Predictions of a model fitted to DFT for possibly hypothetical materials:

Calculations on CdAs (space group Pbca) with ML-r²SCAN yield an electronic permittivity of 16.8. Calculations on Tl2Ni3S4 (space group Fmmm) with ML-r²SCAN yield an electronic permittivity by r2SCAN of 10.7.